Machine-learning estimates, not calculations

Formula	Functional	Remark	Interfacial work of separation [J m-2]
Mg3NF3 (100) covered by AgSbF6 (100)	ML-r2SCAN+rVV10	-	1.13
LaP (100) covered by BaMg2As2 (10-11)	ML-r2SCAN+rVV10	-	1.03
ZrSe2 (0001) covered by NdPt2 (111)	ML-r2SCAN+rVV10	this method failed a lab check: work of separation	1.49
Ru7B3 (11-20) covered by HoRh (110)	ML-r2SCAN+rVV10	-	3.96
K2O (110) covered by OsAl2 (101)	ML-r2SCAN+rVV10	-	2.12
TmN (100) covered by ZnO (11-20)	ML-r2SCAN+rVV10	-	1.42
PtTe2 (0001) covered by YGa2 (11-20)	ML-r2SCAN+rVV10	-	1.13
Os (10-10) covered by Ti3Ge (110)	ML-r2SCAN+rVV10	-	4.93
BiOF (001) covered by LuMg (100)	ML-r2SCAN+rVV10	this method failed a lab check: work of separation	1.79
HfO2 (−111) (baddeleyite type) covered by Y (0001)	ML-r2SCAN+rVV10	this method failed a lab check: a work of adhesion's change between two substrates	1.95
ZrW2 (111) covered by Ni3S2 (10-11)	ML-r2SCAN+rVV10	-	3.78
TaN-terminated ε-Fe2N-structured Ta2N (11−21) covered by Nb (110)	ML-r2SCAN+rVV10	this method has passed no lab check, and failed one on pairs that react	4.24
Bi(0001) on YF3(111) (β-YF3 structure)	ML-r2SCAN+rVV10	this method failed a lab check: a work of adhesion's change between two substrates	0.28
Ni2In3 (0001) covered by FeRh (111)	ML-r2SCAN+rVV10	-	3.42
CdF2 (110) covered by NbRh3 (100)	ML-r2SCAN+rVV10	this method failed a lab check: work of separation	2.14
YGe3 (010) covered by NiAl (110)	ML-r2SCAN+rVV10	-	2.68